Learned estimates of DFT results for known or invented materials (not first-principles results).

Q: What does ML-BEEF-vdW give for RbSrAu3 intermetallic (Cmcm, No. 63)?
A: The formation energy per atom is -0.48 eV atom⁻¹.

Task: estimate the ML-r2SCAN+rVV10 result for double-layer WSe2 (remark: this method failed a lab check).
Answer: work of separation W_sep 0.350 J/m2

Task: estimate the ML-r2SCAN+rVV10 result for Ge59In8Se33 glass (remark: a learned potential made the glass).
Answer: elastic modulus (E) 51.1 GPa

Task: estimate the ML-r2SCAN+rVV10 result for monolayer InSe on ZrC(100).
Answer: unrelaxed work of separation W_sep 0.48 J/m2

Task: estimate the ML-r2SCAN with HSE06 band edges result for interstitial Y (Y_i) in yttrium aluminum oxide Y3AlO6 (R-3, No. 148) (remark: further charges may be stable).
Answer: transition level ε(+/0) measured from the VBM 5.51 eV

Q: What does ML-DFT-HSE06 give for the (001) facet of silver mercury indium fluoride AgHgInF6 (C2/c, No. 15) (from the bulk band edges)?
A: The ionization energy is 7.55 eV.

Task: estimate the ML model of a dielectric-dependent hybrid + SOC result for the junction between barium stannate and lead titanate, coherently strained to (001)-oriented SrHfO3 (remark: this method failed a lab check).
Answer: valence band discontinuity ΔEv (positive if higher in the first layer) -1.55 eV

Task: estimate the ML-r2SCAN+rVV10 with HSE06 band edges result for tetragonal zinc tin arsenide (100) covered by tetragonal copper zinc germanium sulfide (103).
Answer: valence band discontinuity ΔEv (positive if higher in the film) -0.47 eV

Task: estimate the ML-DFT-r2SCAN result for the indium zirconium nitride In6Zr9N13 (R3m, No. 160).
Answer: formation energy per atom -1.33 eV atom⁻¹

Task: estimate the ML-DFT-HSE06 result for the copper aluminum boride Cu3AlB (C2/m, No. 12).
Answer: predicted band gap Eg 0.00 eV

Q: What does ML-DFT-r2SCAN give for Cs2K3V5Co5O20 (P2_12_12_1, No. 19)?
A: The ε_elec from r2SCAN is 3.54.

Task: estimate the ML-DFT-r2SCAN result for the amorphous SiO2/HfO2 interface modified by an oxide layer of 50 at.% Sr and 50 at.% La on a cation basis (remark: a learned potential made the glass; this method failed a lab check; the HfO2 is largely crystalline).
Answer: Vth change -0.947 V

Task: estimate the ML-r2SCAN+rVV10 result for Ta0.6Si0.24Hf0.16O2.3 glass (remark: a learned potential made the glass).
Answer: elastic modulus (E) 87 GPa

Task: estimate the ML-PBE0 result for PbSiO4 (I4_1/a, No. 88).
Answer: static relative permittivity 17.4

Task: estimate the ML-DFT-r2SCAN result for Mg2Sb2O2Se3 (C2/m, No. 12) (remark: without LO-TO splitting).
Answer: highest optical phonon frequency at Γ 583 cm-1

Task: estimate the ML-DFT-r2SCAN result for the (105) surface of ErPt2Si2 (I4/mmm).
Answer: vacuum work function 4.11 eV

Task: estimate the ML-r2SCAN+rVV10 result for an orthorhombic beryllium silicon nitride (100)/hexagonal cadmium selenide (10-10) stack (remark: this method failed a lab check).
Answer: W_sep 0.90 J/m2

Task: estimate the ML-r2SCAN+rVV10 result for As48Sb7Se45 glass (remark: a learned potential made the glass).
Answer: elastic modulus (E) 17.4 GPa

Task: estimate the ML-DFT-r2SCAN result for the strontium rhodium oxide Sr3Rh2O7 (Pbcn, No. 60).
Answer: Drude plasma frequency 1.58 eV

Task: estimate the ML-r2SCAN and r2SCAN+rVV10 result for the rubidium potassium zinc iodide RbKZnI4 (P2_1/m, No. 11).
Answer: electronic contribution to the dielectric constant 3.33

Q: What does ML-DFT-r2SCAN give for Ba6Y4Mg5Cd30 intermetallic (P-3m1, No. 164)?
A: The predicted band gap Eg is 0.00 eV.

Task: estimate the ML-r2SCAN+rVV10 result for the (001) facet of cesium mercury chloride CsHg2Cl5 (P2_1/m, No. 11) (from the bulk band edges).
Answer: ionization energy 6.79 eV

Q: What does ML-r2SCAN+rVV10 give for a Td-MoTe2 contact to MoSSe monolayer (Se side down)?
A: The unrelaxed work of separation W_sep is 0.27 J/m2.

Q: What does ML-r2SCAN with HSE06 band edges give for an yttrium monotelluride/silicon(111) Schottky junction (remark: this method failed a lab check)?
A: The Schottky barrier Φn is 0.41 eV.